## As(01-12)–1L WSi2N4 interface
ML-r²SCAN+rVV10 with HSE06 band edges results
remark: this method failed a lab check
Schottky barrier to the conduction band: 1.4 eV

## orthorhombic Na4SnSe4(1 0 0) surface [Pnma]
ML-r²SCAN+rVV10 results
valence band maximum below the vacuum level: 4.7 eV

## amorphous As12Se77Si11
ML-r²SCAN+D3 results
remark: a learned potential made the glass
per-atom formation energy: -0.1 eV per atom

## rhombohedral Y6TeO12 [R-3], Y vacancy (V(Y)) diffusion, ion charge: 3, path: the easiest
ML-HSE06 on a learned potential's paths results
migration energy: 2.8 eV

## tetragonal LiCaPaF8 [I-4]
ML-r2SCAN results
remark: without LO-TO splitting
highest Γ-point phonon frequency: 551 1/cm

## amorphous Au3Ca55Mg42
ML-r2SCAN results
remark: a learned potential made the glass
ρ: 2.1 g/cm3

## RhTe2–1L MoSSe (Se side down) interface
ML-r²SCAN+rVV10 results
work of adhesion W_adh for rigid separation: 0.3 J/m2

## V impurity in W at T = 650 K
ML-r2SCAN results
grain boundary segregation free energy: -0.2 eV

## antiperovskite Ti3AlC
ML-r2SCAN results
unscreened plasma frequency: 3.1 eV

## cubic BaSnO3(100)/rhombohedral Al2O3(0001)
ML-r²SCAN+rVV10 with HSE06 band edges results
valence band lineup (BaSnO3 measured from Al2O3): 0.6 eV

## P63/mmc Ti2AlC(0001) on P-3m1 La2O3(0001)
ML-r²SCAN+rVV10 results
remark: this method failed a lab check
work of separation: 2.2 J/m2

## rhombohedral Ca2CuO2Br [R-3m]
ML-r2SCAN results
predicted Eg: 3.1 eV